Calculated results with some random noise added

Compound & Space group & Case & Functional & Trap depth E$_{c}$ − E$_{t}$ (0/2−) [eV] \\
\hline
HfO2 & Pca21 & F on O's site next to interstitial H & approximate HSE06 & 1.11 \\